Surrogate-model predictions

{"compound": "wurtzite GaN", "space_group": "P63mc", "system": "F on N's site next to Y on Ga's site", "method": "ML-HSE", "remark": "shallow levels aren't counted", "ε(+2/0) − E_v [eV]": 2.54}
{"compound": "rutile titania", "space_group": "P4₂/mnm", "system": "F–P defect pair (Fᵢ–P(O))", "method": "ML-predicted HSE", "remark": "shallow levels aren't counted", "ε(0/-2) − E_v [eV]": 2.28}
{"compound": "cubic BAs", "space_group": "F-43m", "system": "Hf on B's site next to interstitial Fe", "method": "surrogate HSE", "remark": "shallow levels aren't counted", "ε(+2/+1) − E_v [eV]": 0.41}
{"compound": "quartz (silicon dioxide)", "space_group": "P3₂21", "system": "Fe–C defect pair (FeSi–CO)", "method": "ML-predicted HSE", "remark": "shallow levels aren't counted", "ε(+3/+2) − E_v [eV]": 0.33}
{"compound": "zinc-blende SiGe", "space_group": "F-43m", "system": "interstitial Mn next to interstitial O, an ordered alloy", "method": "surrogate HSE", "remark": "shallow levels aren't counted", "ε(+2/+1) − E_v [eV]": 0.11}
{"compound": "4H-carborundum", "space_group": "P6₃mc", "system": "Si–Pd defect pair (SiC–PdC)", "method": "surrogate HSE", "remark": "shallow levels aren't counted", "ε(+2/+1) − E_v [eV]": 0.77}
{"compound": "beta-gallia", "system": "Cl–Cd defect pair (Clᵢ–Cd(Ga))", "method": "estimated HSE", "remark": "shallow levels aren't counted", "ε(+2/+1) − E_v [eV]": 0.34}
{"compound": "β-Si3N4", "space_group": "P63/m", "system": "C on Si's site next to Mg on Si's site", "method": "ML-HSE", "remark": "shallow levels aren't counted", "ε(-1/-2) − E_v [eV]": 1.99}
{"compound": "bromellite (beryllia)", "system": "W–Ca defect pair (WBe–CaBe)", "method": "estimated HSE", "remark": "shallow levels aren't counted", "ε(-1/-2) − E_v [eV]": 8.01}
{"compound": "diamond-cubic Ge", "space_group": "Fd-3m", "system": "Al on Ge's site next to interstitial Fe", "method": "ML-HSE", "remark": "shallow levels aren't counted", "ε(+1/0) − E_v [eV]": 0.04}
{"compound": "InGaZnO₄ (indium gallium zinc oxide)", "space_group": "P2/m", "system": "Re–Ga defect pair (ReIn–GaZn), alloy with ordered site occupancy", "method": "ML-HSE", "remark": "shallow levels aren't counted", "ε(+2/+1) − E_v [eV]": 2.56}
{"compound": "ordered Hf₀.₅Zr₀.₅O₂", "space_group": "Pc", "system": "In–As defect pair (InZr–AsZr), alloy with ordered site occupancy", "method": "estimated HSE", "remark": "shallow levels aren't counted", "ε(+1/0) − E_v [eV]": 0.61}
{"compound": "2H-MoS2", "space_group": "P63/mmc", "system": "Re on Mo's site next to Ti on Mo's site", "method": "estimated HSE", "remark": "shallow levels aren't counted", "acceptor ionization energy (0/-1) [eV]": 0.21}
{"compound": "cubic diamond (carbon)", "system": "Na–In defect pair (NaC–InC)", "method": "ML-estimated HSE", "remark": "shallow levels aren't counted", "ε(+2/+1) − E_v [eV]": 0.48}
{"compound": "zinc-blende indium(III) phosphide", "system": "O–Ga defect pair (OP–GaP)", "method": "ML-estimated HSE", "remark": "shallow levels aren't counted", "acceptor ionization energy (0/-1) [eV]": 0.86}
{"compound": "zinc-blende cadmium(II) telluride", "space_group": "F4̄3m", "system": "Sn–Si defect pair (SnCd–SiCd)", "method": "ML-predicted HSE", "remark": "shallow levels aren't counted", "ε(+4/+2) − E_v [eV]": 0.32}
{"compound": "cassiterite (stannic oxide)", "system": "Ta–O defect pair (TaSn–OSn)", "method": "ML-estimated HSE", "remark": "shallow levels aren't counted", "ε(+1/0) − E_v [eV]": 2.19}
{"compound": "hexagonal lanthanum(III) oxide", "space_group": "P3̄m1", "system": "Be–As defect pair (BeLa–AsO)", "method": "ML-estimated HSE", "remark": "shallow levels aren't counted", "ε(-2/-4) − E_v [eV]": 5.28}
{"compound": "wurtzite zinc(II) oxide", "system": "Fe–As defect pair (FeZn–AsO)", "method": "estimated HSE", "remark": "shallow levels aren't counted", "ε(+2/+1) − E_v [eV]": 0.31}
{"compound": "h-boron nitride", "space_group": "P6₃/mmc", "system": "O–Re defect pair (Oᵢ–Re(B))", "method": "surrogate HSE", "remark": "shallow levels aren't counted", "acceptor ionization energy (0/-1) [eV]": 3.04}
{"compound": "monoclinic hafnium dioxide", "system": "vacancy–N defect pair (VO–NO)", "method": "ML-estimated HSE", "remark": "shallow levels aren't counted", "ε(+7/+6) − E_v [eV]": 0.21}
{"compound": "w-aluminium nitride", "system": "H–Mn defect pair (Hᵢ–Mn(Al))", "method": "ML-predicted HSE", "remark": "shallow levels aren't counted", "ε(+2/+1) − E_v [eV]": 0.48}
{"compound": "CaF₂ (calcium difluoride)", "space_group": "Fm3̄m", "system": "Cu–Si defect pair (Cuᵢ–Si(Ca))", "method": "ML-HSE", "remark": "shallow levels aren't counted", "ε(-2/-3) − E_v [eV]": 8.86}
{"compound": "alpha-Al2O3", "space_group": "R-3c", "system": "interstitial Cu next to interstitial N", "method": "ML-estimated HSE", "remark": "shallow levels aren't counted", "ε(+1/0) − E_v [eV]": 3.6}
{"compound": "monoclinic zirconium oxide", "space_group": "P2₁/c", "system": "Nb–Cl defect pair (NbZr–ClO)", "method": "surrogate HSE", "remark": "shallow levels aren't counted", "ε(-1/-2) − E_v [eV]": 5.14}
{"compound": "diamond cubic elemental silicon", "space_group": "Fd3̄m", "system": "Cu–Ag defect pair (Cuᵢ–Ag(Si))", "method": "ML-predicted HSE", "remark": "shallow levels aren't counted", "acceptor ionization energy (0/-1) [eV]": 0.75}
{"compound": "zinc-blende GaAs", "space_group": "F-43m", "system": "F on As's site next to interstitial H", "method": "ML-HSE", "remark": "shallow levels aren't counted", "ε(+1/-1) − E_v [eV]": 1.13}
{"compound": "zinc-blende aluminium arsenide", "space_group": "F4̄3m", "system": "H–Fe defect pair (Hᵢ–Fe(Al))", "method": "ML-HSE", "remark": "shallow levels aren't counted", "ε(+1/0) − E_v [eV]": 0.38}
{"compound": "2H-tungsten(IV) selenide", "space_group": "P6₃/mmc", "system": "Na–Cu defect pair (Naᵢ–Cu(W))", "method": "ML-estimated HSE", "remark": "shallow levels aren't counted", "acceptor ionization energy (0/-1) [eV]": 0.46}
{"compound": "ZnTe (zinc telluride)", "space_group": "F4̄3m", "system": "Ti–Cl defect pair (TiZn–ClTe)", "method": "ML-predicted HSE", "remark": "shallow levels aren't counted", "ε(+1/0) − E_v [eV]": 1.75}
{"compound": "α-quartz GeO2", "space_group": "P3121", "system": "Li on Ge's site next to interstitial F", "method": "estimated HSE", "remark": "shallow levels aren't counted", "ε(-2/-3) − E_v [eV]": 4.03}
{"compound": "cubic scandium(III) oxide", "system": "Sn–Ga defect pair (SnSc–GaSc)", "method": "surrogate HSE", "remark": "shallow levels aren't counted", "ε(+2/+1) − E_v [eV]": 0.21}